Estimated by a model fitted to DFT

Compound  Functional  Remark  Result
trigonal Ta2C(0001) with a hexagonal YB2(10-11) overlayer  ML-estimated r2SCAN+rVV10  -  work per unit area to separate the interface into two free surfaces 3.82 J/m2
hexagonal K3Bi(0001) with a rhombohedral PtTe(0001) overlayer  ML-estimated r2SCAN+rVV10  this method failed a lab check: work of separation  work per unit area to separate the interface into two free surfaces 0.62 J/m2
Pt3Sn(111)/LiAlO2(100)  ML-estimated r2SCAN+rVV10  this method failed a lab check: a work of adhesion's change between two substrates  reversible work per unit area to separate the interface into two free surfaces 0.68 J/m2
trigonal ZrS2(0001) with a tetragonal MoSi2(001) overlayer  ML-estimated r2SCAN+rVV10  this method failed a lab check: work of separation  work per unit area to separate the interface into two free surfaces 0.8 J/m2
face-centered cubic Ag(110) with an AlB2-type ThNi2(0001) overlayer  ML-estimated r2SCAN+rVV10  -  work per unit area to separate the interface into two free surfaces 2.57 J/m2
tetragonal BaTiO3(100) with a tetragonal PbTiO3(100) overlayer  ML-estimated r2SCAN+rVV10  -  work per unit area to separate the interface into two free surfaces 2.59 J/m2
Fm-3m RbBr(110) on I-42d ZnCN2(110)  ML-estimated r2SCAN+rVV10  -  work per unit area to separate the interface into two free surfaces 0.38 J/m2
trigonal La2O3(0001) with a hexagonal Ti2GaC(0001) overlayer  ML-estimated r2SCAN+rVV10  this method failed a lab check: work of separation  work per unit area to separate the interface into two free surfaces 2.21 J/m2
monoclinic Ti8Se3(001) with an orthorhombic ZrGe2(021) overlayer  ML-estimated r2SCAN+rVV10  -  work per unit area to separate the interface into two free surfaces 2.53 J/m2
cubic KBr(110) with a hexagonal close-packed Os(10-10) overlayer  ML-estimated r2SCAN+rVV10  this method failed a lab check: work of separation  work per unit area to separate the interface into two free surfaces 0.61 J/m2
Fm-3m Th(111) on Pnnm PtGe2(010)  ML-estimated r2SCAN+rVV10  -  work per unit area to separate the interface into two free surfaces 2.73 J/m2
Ir(111)/Zr-ended SrZrO3(010)  ML-estimated r2SCAN+rVV10  this method failed a lab check: a work of adhesion's change between two substrates  reversible work per unit area to separate the interface into two free surfaces 1.59 J/m2
hcp Er(0001) with a CrB-type TaB(010) overlayer  ML-estimated r2SCAN+rVV10  -  work per unit area to separate the interface into two free surfaces 4.14 J/m2
tetragonal ZrSiS(001) with a D8m W5Si3(100) overlayer  ML-estimated r2SCAN+rVV10  -  work per unit area to separate the interface into two free surfaces 1.48 J/m2
I4/mmm SrGa4(101) on P6/mmm TiB2(0001)  ML-estimated r2SCAN+rVV10  -  work per unit area to separate the interface into two free surfaces 3.87 J/m2
Pm-3n W(111) on F-43m BeS(111)A  ML-estimated r2SCAN+rVV10  this method failed a lab check: work of separation  work per unit area to separate the interface into two free surfaces 2.87 J/m2
hexagonal Sm(0001) with a cubic LaZn(100) overlayer  ML-estimated r2SCAN+rVV10  -  work per unit area to separate the interface into two free surfaces 2.08 J/m2
cubic BaO(100) with a L12 VRh3(100) overlayer  ML-estimated r2SCAN+rVV10  this method failed a lab check: work of separation  work per unit area to separate the interface into two free surfaces 2.12 J/m2
Al(001) on Zr-ended Zr2SnC(0001) (211 MAX structure)  ML-estimated r2SCAN+rVV10  this method has passed no lab check, and failed one on pairs that react  reversible work per unit area to separate the interface into two free surfaces 3.76 J/m2
hexagonal Hf(0001) with a tetragonal YSi2(001) overlayer  ML-estimated r2SCAN+rVV10  -  work per unit area to separate the interface into two free surfaces 3.88 J/m2
anti-Ruddlesden-Popper Na4OI2(001) with a cubic SrS(100) overlayer  ML-estimated r2SCAN+rVV10  -  work per unit area to separate the interface into two free surfaces 0.22 J/m2
hexagonal LaGa2(0001) with a hexagonal Cr2AlC(10-10) overlayer  ML-estimated r2SCAN+rVV10  -  work per unit area to separate the interface into two free surfaces 1.94 J/m2
trigonal Hf2N2S(0001) with a cubic LaMg2(111) overlayer  ML-estimated r2SCAN+rVV10  this method failed a lab check: work of separation  work per unit area to separate the interface into two free surfaces 1.99 J/m2
Rh(001) on Nb-ended NbB2(0001) (aluminium diboride structure)  ML-estimated r2SCAN+rVV10  this method has passed no lab check, and failed one on pairs that react  reversible work per unit area to separate the interface into two free surfaces 6.66 J/m2
I4/mcm Mo2B(211) on P4/nmm LaOCl(001)  ML-estimated r2SCAN+rVV10  this method failed a lab check: work of separation  work per unit area to separate the interface into two free surfaces 0.8 J/m2
tetragonal TaRu(101) with a hexagonal NiAs(10-10) overlayer  ML-estimated r2SCAN+rVV10  -  work per unit area to separate the interface into two free surfaces 3.24 J/m2
hexagonal LiO(10-12) with a tetragonal WSi2(001) overlayer  ML-estimated r2SCAN+rVV10  this method failed a lab check: work of separation  work per unit area to separate the interface into two free surfaces 6.55 J/m2
orthorhombic Nb2B3(010) with a CsCl-type TbMg(110) overlayer  ML-estimated r2SCAN+rVV10  -  work per unit area to separate the interface into two free surfaces 2.85 J/m2
H-phase Ti2AlN(0001) with a hexagonal Tm(0001) overlayer  ML-estimated r2SCAN+rVV10  -  work per unit area to separate the interface into two free surfaces 3.47 J/m2
cubic GaAs(110) with a cubic Si(100) overlayer  ML-estimated r2SCAN+rVV10  -  work per unit area to separate the interface into two free surfaces 1.79 J/m2
Li(110) on LaB6(111) (calcium hexaboride structure)  ML-estimated r2SCAN+rVV10  this method has passed no lab check, and failed one on pairs that react  reversible work per unit area to separate the interface into two free surfaces 1.43 J/m2
Pm-3m ZrIr3(100) on Fd-3m ZrMo2(111)  ML-estimated r2SCAN+rVV10  -  work per unit area to separate the interface into two free surfaces 6.21 J/m2